Within ML-r2SCAN+rVV10, P42/nmc Zn3P2(100) on Pnma Sb2Se3(100) (remark: this method failed a lab check) is found to have a work of interfacial separation of 0.48 J/m^2.
Within ML-r2SCAN+rVV10, a (1 0 3) slab of SrMg$_{2}$H$_{6}$ (space group P4/mmm) is found to have an ionization energy of 5.49 eV.
Within ML-r2SCAN+rVV10, C and N on each other's sites in C14H12CoN4 (space group C2/c) (charge: 0) is found to have an antisite pair formation energy (nearby sites) of 0.89 eV.
Within ML-r2SCAN, ordered Mg$_{0.8}$Zn$_{0.2}$S (space group R3m) is found to have a shear modulus G of 22.9 GPa.
Within ML-r2SCAN+U and HSE06, Co$_{4}$B$_{6}$O$_{13}$ (space group I-43m) is found to have an electronic contribution to the dielectric constant of 3.22.
Within ML-r2SCAN+U+rVV10, Fe$_{2}$IrBr$_{8}$ (space group Cm) is found to have an effective mass of holes of 6.8 m₀.
Within ML-r2SCAN+rVV10, Sr$_{2}$ZnBiP (space group P2$_{1}$/m) is found to have an estimated E$_{gap}$ of 0.58 eV.
Nb$_\text{Hf}$ in HfGe$_{2}$O$_{6}$ (space group C2/c) was studied in ML-r2SCAN with HSE06 band edges (remark: further charges may be stable), where its acceptor level (0/-) above E$_{v}$ equals 4.99 eV.